Estimates for ideal, clean interfaces

According to ML-predicted r2SCAN+rVV10, Mo2GaC(10-12) [P63/mmc] on a HfN(100) [Fm-3m] substrate has a work of separation of 2.69 J/m².
At the ML-predicted r2SCAN+rVV10 level, ScTe(10-13) [P63/mmc] on a Co2B(110) [I4/mcm] substrate shows a work of separation of 3.51 J/m².
According to ML-predicted r2SCAN+rVV10, Fm-3m Pt(100) on I4/mmm La2O2Te(102) (remark: this method failed a lab check: work of separation) has a work of separation of 1.64 J/m².
At the ML-predicted r2SCAN+rVV10 level, PtCoO2(01-12) [R-3m] on a CaTe(100) [Fm-3m] substrate (remark: this method failed a lab check: work of separation) shows a work of separation of 1.09 J/m².